{"formula": "BaTe (100) on monoclinic In2O3 (100)", "xc": "ML-r2SCAN+rVV10 with HSE06 band edges", "barrier height for holes going from BaTe to In2O3 [eV]": 2.4}
{"formula": "Sr3V2O8 (0001) on Bi2O2Se (101)", "xc": "ML-r2SCAN+rVV10 with HSE06 band edges", "barrier height for holes going from Sr3V2O8 to Bi2O2Se [eV]": -2.0}
{"formula": "trigonal Pr2O3 (0001) on InP (110)", "xc": "ML-r2SCAN+rVV10 with HSE06 band edges", "remark": "4f levels left out", "barrier height for holes going from Pr2O3 to InP [eV]": -2.0}
{"formula": "P42/nmc HfO2(001) on I-42d CuInS2(101), fit 2", "xc": "ML-r2SCAN+rVV10 with HSE06 band edges", "barrier height for holes going from HfO2 to CuInS2 [eV]": -3.3}
{"formula": "SrCN2 (01-12) on Cu2SiS3 (010)", "xc": "ML-r2SCAN+rVV10 with HSE06 band edges", "barrier height for holes going from SrCN2 to Cu2SiS3 [eV]": -1.8}
{"formula": "RbBr (100) on Si (111)", "xc": "ML-r2SCAN+rVV10 with HSE06 band edges", "barrier height for holes going from RbBr to Si [eV]": -3.2}
{"formula": "Pnma CaSnO3(100) on P-3m1 Ba5Ta4O15(0001)", "xc": "ML-r2SCAN+rVV10 with HSE06 band edges", "barrier height for holes going from CaSnO3 to Ba5Ta4O15 [eV]": -0.7}
{"formula": "Cu2CdSiTe4 (001) on YScO3 (100)", "xc": "ML-r2SCAN+rVV10 with HSE06 band edges", "barrier height for holes going from Cu2CdSiTe4 to YScO3 [eV]": 2.9}
{"formula": "CaSb2O6 (10-12) on GaAs (100), lattice match 2", "xc": "ML-r2SCAN+rVV10 with HSE06 band edges", "barrier height for holes going from CaSb2O6 to GaAs [eV]": -3.9}
{"formula": "R-3m RbDyS2(0001) on F-43m GaAs(111)A, fit 2", "xc": "ML-r2SCAN+rVV10 with HSE06 band edges", "remark": "4f levels left out", "barrier height for holes going from RbDyS2 to GaAs [eV]": 0.8}
{"formula": "CuGaSe2 (110) on Bi2Al4O9 (010)", "xc": "ML-r2SCAN+rVV10 with HSE06 band edges", "barrier height for holes going from CuGaSe2 to Bi2Al4O9 [eV]": 2.3}
{"formula": "P21/m Bi2In4S9(001) on Fm-3m MgS(100), fit 2", "xc": "ML-r2SCAN+rVV10 with HSE06 band edges", "barrier height for holes going from Bi2In4S9 to MgS [eV]": 0.1}
{"formula": "P-4m2 AlInP2(100) [zincblende (110)] on Fd-3m C(100)", "xc": "ML-r2SCAN+rVV10 with HSE06 band edges", "barrier height for holes going from AlInP2 to C [eV]": -0.3}
{"formula": "P-3m1 Ge2Sb2Te5(0001) on P42/mnm NiF2(101)", "xc": "ML-r2SCAN+rVV10 with HSE06 band edges", "barrier height for holes going from Ge2Sb2Te5 to NiF2 [eV]": 3.6}
{"formula": "MgO (100) on LiCoO2 (10-14), lattice match 2", "xc": "ML-r2SCAN+rVV10 with HSE06 band edges", "barrier height for holes going from MgO to LiCoO2 [eV]": -0.8}
{"formula": "YTaO4 (001) on SnTe (110)", "xc": "ML-r2SCAN+rVV10 with HSE06 band edges", "barrier height for holes going from YTaO4 to SnTe [eV]": -4.4}
{"formula": "R-3m CdCl2(0001) on Pbca HfO2(010)", "xc": "ML-r2SCAN+rVV10 with HSE06 band edges", "barrier height for holes going from CdCl2 to HfO2 [eV]": -0.5}
{"formula": "PbF2 (110) on MgGeP2 (110)", "xc": "ML-r2SCAN+rVV10 with HSE06 band edges", "barrier height for holes going from PbF2 to MgGeP2 [eV]": -2.8}
{"formula": "Fm-3m CdF2(110) on P-3m1 ZrSe2(0001), fit 2", "xc": "ML-r2SCAN+rVV10 with HSE06 band edges", "barrier height for holes going from CdF2 to ZrSe2 [eV]": -2.6}
{"formula": "monoclinic Al2O3 (100) on AlTaO4 (010), lattice match 4", "xc": "ML-r2SCAN+rVV10 with HSE06 band edges", "barrier height for holes going from Al2O3 to AlTaO4 [eV]": 0.0}
{"formula": "SrF2 (110) on ZrGeTe4 (010)", "xc": "ML-r2SCAN+rVV10 with HSE06 band edges", "barrier height for holes going from SrF2 to ZrGeTe4 [eV]": -4.2}
{"formula": "GeSb2Te4 (0001) on PdS2 (001)", "xc": "ML-r2SCAN+rVV10 with HSE06 band edges", "barrier height for holes going from GeSb2Te4 to PdS2 [eV]": 0.4}
{"formula": "SiO2 (110) [I-42d] on BaNb2O6 (010)", "xc": "ML-r2SCAN+rVV10 with HSE06 band edges", "barrier height for holes going from SiO2 to BaNb2O6 [eV]": -1.1}
{"formula": "GdTaO4 (001) on Te (10-10)", "xc": "ML-r2SCAN+rVV10 with HSE06 band edges", "remark": "4f levels left out", "barrier height for holes going from GdTaO4 to Te [eV]": -3.5}